Estimated by a model fitted to DFT

SiC (space group F-43m), Ta migration by the interstitial mechanism, 3C, charge 0; ML-DFT (r2SCAN); migration barrier 1.56 eV